Estimates, from a fitted model

For each compound: ML-estimated C44 [GPa]; ML-estimated Young's modulus [gigapascals]; ML-estimated Debye temperature [kelvin]; ML-estimated bulk modulus [GPa]; ML-estimated point of fusion [kelvin]
cesium niobium ruthenium oxide CsNbRu3O9 is 44.9 130 360 115 1530
Ag3Co is 55 100 240 114 1115
V0.84Al0.16 intermetallic is 65 160 450 158 1674
Nb3.3Ge0.7 is 81 210 340 180 2112
C3Al is 37.2 180 630 115 1574
Al0.9Ge0.1 is 32.2 90 400 76 865
CoAu3 is 55 110 190 163 1190
niobium silicide Nb2.05Si1.95 (space group Pm-3n, No. 223) is 112 300 530 195 2422